ML-r²SCAN predicts that AgV2O4 (space group Pnma) has a formation energy of -2.11 eV per atom.
ML-HSE06 predicts that ordered Ba0.5Ca0.5RaScFeO5 (space group R3m, #160) has a formation energy of -2.78 eV per atom.
ML-r²SCAN+rVV10 gives MoCaO4 (space group Pbcn, #60) a formation energy of -2.73 eV per atom.
ML-r²SCAN gives Ce3MnC3 (space group Cmcm) a formation energy of -0.27 eV per atom.